Surrogate-model predictions

tetragonal TiAl(101) grown on α-Al(100) by ML-r²SCAN+rVV10 => work of separation 3.04 J m⁻²
cubic Nb3Ge(100) grown on rhombohedral B(01-12) by ML-r²SCAN+rVV10 (remark: this method failed a lab check: work of separation) => work of separation 5.37 J m⁻²
hexagonal LaZn5(11-21) grown on tetragonal MgF2(110) by ML-r²SCAN+rVV10 (remark: this method failed a lab check: work of separation) => work of separation 0.66 J m⁻²
rhombohedral B6P(10-11) grown on tetragonal CdSnAs2(110) by ML-r²SCAN+rVV10 => work of separation 2.47 J m⁻²
monoclinic BaBiO3(010) grown on cubic InAs(110) by ML-r²SCAN+rVV10 => work of separation 1.16 J m⁻²
CoAl(110)/CaZrO3(001) by ML-r²SCAN+rVV10 (remark: this method failed a lab check: a work of adhesion's change between two substrates) => work of separation 1.39 J m⁻²
AgMg(110)/Mo-terminated Mo3Si(110) by ML-r²SCAN+rVV10 (remark: this method has passed no lab check, and failed one on pairs that react) => work of separation 2.73 J m⁻²
orthorhombic PtGe(001) grown on monoclinic Al2Ge2O7(11-1) by ML-r²SCAN+rVV10 (remark: this method failed a lab check: work of separation) => work of separation 0.65 J m⁻²